# Approximate values from a learned model for real and hypothetical materials (not calculations)

We ran an ML model of the study of adsorption in HSE06 (starting from r2SCAN's structures) on the (001) surface of Co15RhAu56 [C2/m] and found that its CO adsorption energy (HSE06) is -0.60 eV. We ran ML-RPBE on GeSbSe (100) [C2/m] and found that its H adsorption energy (RPBE) is 0.78 eV.